A fitted model's guesses for real and hypothetical materials (not calculations)

Crystal  Space group  Method  Effective mass of electrons [m0]
C4H8Br2O  C2/c  ML-r2SCAN+rVV10  2.68
CsSc2AgSn2Te6  F-43m  ML-r2SCAN+rVV10  0.68
ordered SrSe0.5S1.5  C2/c, no. 15  ML-r2SCAN+rVV10  0.41
Ba2SmMgN3  Cm, no. 8  ML-DFT-r2SCAN  0.65
Er2SnI2  R-3m, no. 166  ML-r2SCAN+rVV10  0.35
FrGaH3  C2/m, no. 12  ML-DFT-r2SCAN  0.58
Sb2OS2  Cmc21  ML-DFT-r2SCAN  0.36
K3PaNp2O9  P-3m1  ML-DFT-r2SCAN  10.7
CaY2BeO5  Pna21, no. 33  ML-r2SCAN+U  1.45
Mg2Pt3O8  C2/m, no. 12  ML-r2SCAN+U  1.47
K2TlSbCl6  R3, no. 146  ML-r2SCAN+rVV10  1.34
Pt2Mn3O8  C2/m, no. 12  ML-r2SCAN+U  1.97
AlHfTaN4  P21/c, no. 14  ML-HSE06 with spin-orbit coupling where it matters, over all directions  0.43
K5InCl6  C2/m  ML-r2SCAN+rVV10  1.21
(C8H12N2)(C2H2O4)  P-1, no. 2  ML-r2SCAN+rVV10  4.6
Pb4MnSb6S14  P21/c, no. 14  ML-DFT-r2SCAN  0.54